At the ML-r2SCAN level, Ag2 Mg7 Sr3 (space group R-3m) shows a bulk modulus K of 32.8 GPa.
At the ML-r2SCAN+rVV10 with HSE06 band edges level, the Rh(111)/MgSiN2(100) interface shows an Ec − EF at the interface of 3.46 eV.
According to ML-r2SCAN+rVV10, PrOBr(001)/Pt3Ge2(001) (remark: this method failed a lab check) has an interfacial work of separation of 0.35 J/m^2.
At the ML-RPBE level, Co1 Mg14 Mn1 O16(001) (space group P4/mmm) shows an energy of hydrogen adsorption with the revised Perdew–Burke–Ernzerhof (RPBE) functional of 0.52 eV.
According to ML-r2SCAN with HSE06 band edges, substitutional manganese on the scandium site in B2 Ba1 O7 Sc2 (space group R32) (remark: further charges may be stable) has a charge-state transition level (0/+) referenced to the VBM of 1.89 eV.
At the ML-r2SCAN level, Al3 Pt1(111) (space group Pm-3m) shows a work function Φ of 4.31 eV.
According to ML-r2SCAN, Ti3Cr3ZnAsSb (space group P-6) has a heat of formation of -0.34 eV/atom.
According to ML-r2SCAN, quasi-harmonic to first order, N1 Zn1 Zr1 (space group P3) has an αV/3 at room temperature (r2SCAN) of 9.6 ppm/°C.
At the ML-r2SCAN level, Al0.66Sr0.23Si0.11Ox glass (remark: a learned potential made the glass) shows an estimated band gap including tail states of 4.08 eV.
At the ML-r2SCAN level, amorphous Mg70Ta23As7 oxide (remark: a learned potential made the glass) shows a ΔEf of -2.84 eV/atom.
At the ML-r2SCAN+rVV10 with HSE06 band edges level, a film of SrPd5(10-10) on CaS(100) (remark: this method failed a lab check) shows an Ec − EF at the interface of 1.48 eV.
At the ML-r2SCAN level, Ag1 La4 Mg3(001) (space group P4/mmm) shows a work function Φ of 3.20 eV.
According to ML-r2SCAN with hybrid band edges, a-GaTbO3 on a GaN substrate (remark: a learned potential made the glass; this method failed a lab check; 4f levels left out) has a conduction band lineup (GaTbO3 measured from GaN) of 0.99 eV.
At the ML-r2SCAN+rVV10 level, 2L-VCl3 (remark: this method failed a lab check) shows a work of adhesion of 0.199 J/m^2.
At the ML-r2SCAN level, Ni2NbIn (space group Fm-3m) shows an estimated electronic band gap of 0.00 eV.
At the ML-r2SCAN level, Ge1 S5 Y2 (space group P21/c) shows a mh of 1.45 mₑ.
According to ML-r2SCAN, HfGa2 on Si(001), with segregated Pd has a γ_int of 0.69 J/m^2.
According to an ML model of the study of a defect (r2SCAN, against HSE06's band edges, with one trapped carrier's self-interaction removed), substitutional erbium on the lanthanum site in Ag5 F8 La1 (space group I-4m2) (remark: further charges may be stable) has a defect formation energy E_f (EF at midgap, most favorable chemical potentials) of 0.13 eV.
According to ML-r2SCAN, the (22-43) surface of Mn3O (space group R-3m) has a work function Φ of 3.74 eV.
According to ML-r2SCAN+rVV10 with HSE06 band edges, P4/nmm PrOI(001) on Pbam Bi2Al4O9(010), fit 2 (remark: 4f levels left out) has a valence band lineup (PrOI measured from Bi2Al4O9) of -0.34 eV.
According to ML-HSE06, ordered BaSiTe2.25Se0.75 (space group C2/c) has an ion-clamped dielectric constant of 6.33.
According to ML-r2SCAN, La3 Rh1 Sn2 (space group P-6c2) has a Drude plasma frequency of 1.61 eV.
According to ML-r2SCANh, SmMo2SbO9 (space group P-4m2) (remark: without LO-TO splitting) has an ω_max(Γ) of 1008 cm⁻¹.
At the ML-r2SCAN level, ZnO(0001) with a Mo3Ge overlayer shows a γ_int of 1.06 J/m^2.
According to an ML model of a dielectric-dependent hybrid + spin-orbit coupling, a K0.5Na0.5TaO3/BiGaO3 heterostructure, pseudomorphic on SrTiO3(001) (remark: this method failed a lab check) has a conduction band lineup (BiGaO3 measured from K0.5Na0.5TaO3) of 0.27 eV.
At the ML-r2SCAN+rVV10 level, Mg1 Se6 V2 (space group C2/m) shows a bulk modulus K of 35.0 GPa.
At the ML-r2SCAN+rVV10 with HSE06 band edges level, monolayer phosphorene on Tl(10-10) (remark: this method failed a lab check) shows an Ec − EF at the interface of 0.31 eV.
At the ML-G0W0 with spin-orbit coupling level, Ba1 O6 Pb1 Zr2 (space group R3) shows an estimated electronic band gap of 4.77 eV.
At the ML-r2SCAN+rVV10 level, SrLaYN2 (space group R-3m) shows an estimated electronic band gap of 0.00 eV.
According to ML-r2SCAN, a neutral missing cesium atom in Cs1 Cu1 F6 Ga1 (space group Imma) (Cs-rich) has a formation energy E_f of 5.47 eV.
According to ML-r2SCAN+rVV10, Ge1 Ni1 Pt2 (space group P2/m) has a shear modulus of 70 GPa.
According to ML-r2SCAN, Rb2FrAlF6 (space group I4/m) has an ion-clamped dielectric constant of 2.14.